# Values estimated by a neural network for possibly hypothetical materials (not first-principles results)

ML-r2SCAN with HSE06 band edges run on BaNd2O4 (Fd-3m), interstitial O (remark: further charges may be stable; 4f levels left out) finished: (+/0) level's depth below the conduction band minimum = 4.20 eV
ML-hybrid DFT (HSE06) run on ZrBi₂O₅ (P2₁/c, #14), O vacancy defect (remark: further charges may be stable) finished: (+/0) level's depth below the conduction band minimum = 1.00 eV
ML-DD-RSH-CAM run on W₂GaLiO₈ (P2/c, #13), Pm-for-Li substitution (remark: further charges may be stable; 4f levels left out) finished: (+/0) level's depth below the conduction band minimum = 0.88 eV
ML-r2SCAN with HSE06 band edges run on Ga₄CdAs₄Te (R3m, #160), In-for-Cd substitution (remark: further charges may be stable) finished: (+/0) level's depth below the conduction band minimum = 0.01 eV
ML-r2SCAN+rVV10 with HSE06 band edges run on Sr5Se4S (Immm), F on Se's site (remark: further charges may be stable) finished: (+/0) level's depth below the conduction band minimum = 0.07 eV
ML-r2SCAN with HSE06 band edges run on CdZnS2 (Pna21), In on Cd's site (remark: further charges may be stable) finished: (+/0) level's depth below the conduction band minimum = 0.04 eV
ML-r2SCAN with HSE06 band edges run on Mg3ZnO4 (P4/mmm), Br on O's site (remark: further charges may be stable) finished: (+/0) level's depth below the conduction band minimum = 0.04 eV
ML-r2SCAN with HSE06 band edges run on MgZnO2 (R-3m), Br on O's site (remark: further charges may be stable) finished: (+/0) level's depth below the conduction band minimum = 0.01 eV
ML-DD-RSH-CAM run on ScNiSb (F-43m), interstitial H (remark: further charges may be stable) finished: (+/0) level's depth below the conduction band minimum = 0.06 eV
ML-r2SCAN+rVV10 with HSE06 band edges run on ordered Hg₀.₂₅Mg₀.₇₅Te (P-43m, #215), Te-on-Hg antisite (remark: further charges may be stable) finished: (+/0) level's depth below the conduction band minimum = 1.40 eV
ML-r2SCAN+rVV10 with HSE06 band edges run on indium(III) phosphide (P6₃mc, #186), Te-for-P substitution (remark: further charges may be stable) finished: (+/0) level's depth below the conduction band minimum = 0.01 eV
ML-DD-RSH-CAM run on ordered Ge₀.₅Sn₀.₅S₂ (I-4, #82), S-on-Sn antisite (remark: further charges may be stable) finished: (+/0) level's depth below the conduction band minimum = 2.29 eV
ML-r2SCAN+rVV10 with HSE06 band edges run on NbAg₃Se₂S₂ (Cmm2, #35), F-for-Se substitution (remark: further charges may be stable) finished: (+/0) level's depth below the conduction band minimum = 1.06 eV
ML-hybrid DFT (HSE06) run on La₂Ba₂O₅ (Ima2, #46), F-for-O substitution (remark: further charges may be stable) finished: (+/0) level's depth below the conduction band minimum = 0.08 eV
ML-hybrid DFT (HSE06) run on cadmium selenide (F-43m, #216), Ho-for-Cd substitution (remark: further charges may be stable; 4f levels left out) finished: (+/0) level's depth below the conduction band minimum = 0.00 eV
ML-hybrid DFT (HSE06) run on InN (P63mc), In on N's site (remark: further charges may be stable) finished: (+/0) level's depth below the conduction band minimum = 0.00 eV